Estimates, from a fitted model

ML-estimated volume per atom [Å³]
As5F6K9: 24.7
Ga2Ti5B3: 12.99
SI2O2F4: 19.17
P0.08As1.92O5: 12.11
Na2FePF7: 13.57
Ba2GeO5: 16.89
RbFeBP3O11 (Pnma): 12.87
cubic CeBaAg2 (Fm-3m, No. 225): 30.1